Estimates for ideal, clean interfaces

According to surrogate r2SCAN+rVV10, P6/mmm NbB2(11-20) on Fm-3m NaCl(100) (remark: this method failed a lab check: work of separation) has a work of separation of 0.44 J/m².